- Pd3Cu3Ga2 in Pmmm: ML-DFT (r2SCAN) (remark: probably metallic, and in good metals electrons carry most of the heat) minimum lattice thermal conductivity 0.97 W/(m K)
- Au₈Ir₆Co₃In₃Rb₃ in P6̄m2: ML-DFT (r2SCAN) density 11.8 g/cm³
- Bi₆O₈Se in R3̄: ML-DFT (r2SCAN) highest polar longitudinal frequency 595 cm-1
- zirconium disulfide in P3̄m1, substitutional Hf on the Zr site, growth conditions giving the lowest defect formation energy: ML-r2SCAN+rVV10 with HSE06 band edges (remark: further charges may be stable) formation energy with Fermi level at valence band top (charge 0) 0.02 eV
- Ti₂VAu₂ intermetallic in I4/mmm: ML-DFT (r2SCAN) reflectance (dip in reflectance) 50.8 %
- SrNi2P3 in Cmcm: ML-DFT (r2SCAN) interband ε2 (0.5 eV) 29.3
- Zr₃Ir₂PtAl₃ intermetallic in P6̄2m: ML-DFT (r2SCAN) mean interband ε2 from 800 to 2500 nm 26.4
- MgLiRbH₂F₂ in R3: ML-DFT (r2SCAN) widest phonon gap 205 cm-1